R-3m RbTmO2(10-14) on Fm-3m KCl(100) | ML-r2SCAN+rVV10 with HSE06 band edges (remark: 4f levels left out) | VBO (RbTmO2 relative to KCl) 2.21 eV
triclinic C26H31N3O6 (P1, no. 1) | ML-DFT-r2SCAN | effective mass of a hole (m*h) 14.4 mₑ